Throughout this document, values are a machine-learned model's estimates of what the named functional would produce, not calculations or measurements. Some random noise has been added.

Modelling GaN(10-10) coated with Nb(110), with a sheet density of 5.3e14 hydrogen atoms per cm² at the boundary (remark: this method failed its lab check) with ML-r2SCAN+rVV10, one finds that the relaxed separation work (lower of the values for leaving the impurity on the film or on the substrate) is about 2.8 J m⁻².
If ML-DFT (r2SCAN) is used for the V3Ge/Si(110) interface with magnesium occupying one Si site (remark: an idealized interface), the resulting interface segregation energy (lowest-energy interface site minus semiconductor bulk site) is -2.52 eV.
ML-DFT (r2SCAN) puts the work of separation for the Cd(0001)/CaO(110) interface with carbon at 8.0 atoms per nm² (remark: not checked against measurements) at about 0.1 J m⁻².
The ML-DFT (r2SCAN) data give the segregation energy (negative when the best interface site is more stable than a site inside the semiconductor) for the gallium-on-Si substitution at the boundary between Si(001) and a film of Eu (remark: an idealized interface) as -1.4 eV.
Here the binding energy (positive if they attract) (between neutral defects) for a Pt–Cr defect pair (Pt(Ge)–Cr(Si)) in zincblende SiGe (modeled as an ordered alloy) is given by ML-hybrid DFT (HSE06) as 0.6 eV.
With the ML-hybrid DFT (HSE06) functional, the binding energy (positive if they attract) (between neutral defects) for C on Ga's site next to Ta on Ga's site in wurtzite GaN (P63mc) works out to 1.31 eV.
